These calculated values have been blurred a little, so none is exact

Compound & Space group & System & Functional & Result \\
\hline
monoclinic ZrO2 & - & Zr-site Ta neighboring an O vacancy (TaZr–VO) & approximate HSE06 hybrid DFT & binding energy Eb (isolated defects minus complex) for Ta_Zr⁺¹ + V_O⁺¹ -> (Ta_Zr-V_O)⁺² -0.2 eV \\
3C-SiC & F-43m & Si-site B neighboring C on the Si site (BSi–CSi) & approximate HSE06 hybrid DFT & (+1/0) defect level above the top of the valence band 0.21 eV \\
alpha-quartz SiO2 & P3221 & Ga on Si's site next to S on O's site & approximate HSE06 hybrid DFT & acceptor ionization energy (0/-1) 3.44 eV \\
alpha-Al2O3 & R-3c & F on O's site next to Hf on Al's site & approximate HSE06 hybrid DFT & binding energy Eb (isolated defects minus complex) for F_O⁻¹ + Hf_Al⁻¹ -> (F_O-Hf_Al)⁻² 2.31 eV \\